Crystal & Symmetry & Case & Functional & Remark & Result \\
\hline
Ga2ZnSiAs4 & I-42m & - & ML-r2SCAN & - & shear modulus 47.9 GPa \\
hexagonal CdS (10-10)/orthorhombic InI (010) interface, fit 2 & - & - & ML-r2SCAN+rVV10 with HSE06 band edges & - & valence band step from InI to CdS -1.41 eV \\
U3SrCs4O12 & Im-3m & - & ML-HSE06, on the structure from r2SCANh & - & ion-clamped dielectric constant from the HSE06 hybrid functional 3.86 \\
cubic Ba2MgWO6 (100)/orthorhombic Si2CN4 (100) interface & - & - & ML-r2SCAN+rVV10 & this method failed a lab check & work of separation 1.63 J/m^2 \\
Cu & - & dilute limit of Mn doping & ML-r2SCAN & - & impurity solution energy relative to its pure element 0.16 eV \\
CeBaO3 & Pnma & - & ML-r2SCAN & - & κ_L (avg., isotopically pure, 300 K, r2SCAN-BTE) 1.89 W/m·K \\
Cd2SiSe2S2 & I-4 & temperature: 300 & ML-r2SCAN & - & κ_L (avg., isotopically pure, 300 K, r2SCAN-BTE) 3.7 W/m·K \\
RbAs4O6(N3) & P6/mmm & (10-12) surface, from the bulk band edges & ML-r2SCAN & - & ionization potential 5.37 eV \\
(12-32) AgReRbH2I3Cl4 surface & R3m & - & ML-r2SCAN+rVV10 & - & surface energy 0.18 J/m^2 \\
orthorhombic InS (010)/tetragonal SrO2 (001) interface & - & - & ML-r2SCAN+rVV10 with HSE06 band edges & - & valence band step from SrO2 to InS -0.18 eV \\
Re6Au4S13 & C2/c & - & ML-r2SCAN+rVV10 & - & conduction-band effective mass 1.08 m_0 \\
Sr0.5Pb0.5ZrO3/PbZrO3 on YInO3(001) & - & - & an ML model of a dielectric-dependent hybrid+SOC & this method failed a lab check & valence band step from PbZrO3 to Sr0.5Pb0.5ZrO3 0.07 eV \\
Im-3m Cs(100) on P63/mmc Ru(10-11) & - & - & ML-r2SCAN+rVV10 & this method failed a lab check & work of separation 1.29 J/m^2 \\
SrEr2Te4 & Pnma & - & ML-r2SCAN+rVV10 & - & E_f -1.79 eV per atom \\
GaAsSb (Sb fraction 0.25)/In0.0625Al0.1875Ga0.75Sb heterojunction, strained to InP (001) & - & - & ML-HSE06+SOC & this method failed a lab check & valence band step from In0.0625Al0.1875Ga0.75Sb to GaAs0.75Sb0.25 -0.46 eV \\
(2 0 1) Pt5Mn2S surface & Pbam & - & ML-r2SCAN & - & work function Φ 5.10 eV \\